# Learned estimates of DFT results for real and hypothetical materials (not first-principles results)

[ML-r²SCAN] cubic MgNi4Bi (F-43m, No. 216): plasma frequency = 3.47 eV
[ML-HSE06+SOC] CdS/AlAs1−xSbx (x = 0.8125) heterostructure, (110) orientation, at the in-plane lattice constant of ZnSe (remark: this method failed a lab check): electron barrier from the first layer into the second = 0.51 eV
[ML-r2SCAN+rVV10] NbSb2(20-1)/BaO(100) stack, lattice match 2 (remark: this method failed a lab check): work of separation = 0.54 J/m²
[ML-r²SCAN] amorphous Ni75As25 (remark: a learned potential made the glass): formation energy = -0.18 eV/atom
[ML-r2SCAN+rVV10] Pt(111)/ScSi(010) stack (remark: this method failed a lab check): work of separation = 4.32 J/m²
[ML-r²SCAN] ZrO2 with a crystalline MoZrN2 overlayer, with 7 interfacial O atoms per nm² (remark: a learned potential made the glass; this method failed a lab check): effective work function = 4.76 eV
[an ML model of the study of a defect (r2SCAN+rVV10, against HSE06's band edges)] MgSb2 (I4122), interstitial O (remark: further charges may be stable): defect's formation energy in mid-gap, under the growth that favours it = 2.49 eV
[ML-r2SCAN+U] CaMn2O2(PO4)2 (Fddd): formation energy = -2.37 eV/atom
[ML-r2SCAN+U] orthorhombic Mg14CuNiO16 (Pmmm, No. 47): electron effective mass = 4.1 m_e
[ML-r2SCAN with HSE06 band edges] ErGa2/GaN(0001) contact (remark: this method failed a lab check; 4f levels left out): electron barrier = 0.82 eV
[ML-r²SCAN] tetragonal ScZr5Al2 (P4/mmm, No. 123): shear modulus = 50 GPa
[ML-r²SCAN] 68Ga2O3-24La2O3-8Y2O3 glass (mol%) (remark: a learned potential made the glass): formation energy = -2.70 eV/atom
[ML-r2SCAN+U] SrMnB2O5 (Ama2), neutral O vacancy, O-rich: formation energy = 6.02 eV
[ML-r2SCAN+rVV10] orthorhombic C12H13NO3 (Cmce, No. 64): predicted band gap = 3.06 eV
[ML-r2SCAN+rVV10] 29In2O3-25.8SnO2-23.2ZnO-21.9SiO2 glass (mol%) (remark: a learned potential made the glass): Young's modulus = 102 GPa
[ML-GGA-PBEsol] orthorhombic PdPt2As (Cmcm, No. 63): shear modulus = 43.2 GPa
[ML-r²SCAN] 48.6ZnO-35.8MgO-15.6In2O3 glass (mol%) (remark: a learned potential made the glass): static dielectric constant = 12.7
[ML-DD-r2SCANH] orthorhombic LiSc3Se5 (Cccm, No. 66): predicted band gap = 1.85 eV
[ML-r2SCAN with HSE06 band edges] CdSi2Te4O15 (P63), interstitial O (remark: further charges may be stable): transition level above valence band (0/-1) = 2.57 eV
[ML-r²SCAN] LaPd (Cmcm): resistivity at 300 K = 21.7 μΩ cm
[ML-r²SCAN] Nb3AlC2 (P63/mmc), (0001) surface: work function = 4.50 eV
[ML-r²SCAN] ScIn3/AlP(110) contact: interface energy = 0.61 J/m²
[ML-r2SCAN+rVV10] monoclinic Ba3SrAuCl9 (C2, No. 5): hole mass = 6.4 m_e
[ML-r²SCAN] tetragonal SrWO4 (I4_1/a, No. 88), neutral W vacancy (V_W), W-rich: formation energy = 13.39 eV
[ML-r2SCAN with HSE06 band edges] tetragonal Cu4SrO5 (I4/m, No. 87), O-site C (C_O) (remark: further charges may be stable): transition level above valence band (0/-1) = 1.80 eV
[ML-r²SCAN] tetragonal CHf4O10 (P4_2/mnm, No. 136), temperature: 300: mean lattice thermal conductivity with one isotope of each element at 300 K by the Boltzmann equation in r2SCAN = 6.3 W/(m K)
[ML-HSE] monoclinic NaZr2N3 (C2/m, No. 12), (512) surface plane, from the bulk band edges: ionization potential = 4.49 eV
[ML-r²SCAN] NbZn3 on SiGe(001): interface energy = 0.93 J/m²
[ML-r2SCAN+rVV10] 75.5HfO2-14.9ZrO2-6.4Y2O3-3.2SiO2 glass (mol%) (remark: a learned potential made the glass): formation energy = -3.73 eV/atom
[ML-r²SCAN] MgTi4SiN4 (P63/mmc): bulk modulus = 223 GPa
[ML-r²SCAN] hexagonal Ca2Ag7Al12 (P-6, No. 174): shear modulus = 32.1 GPa
[ML-r2SCAN+rVV10] rhombohedral YSnTe3 (R3m, No. 160), (01-18) surface plane: work function = 4.98 eV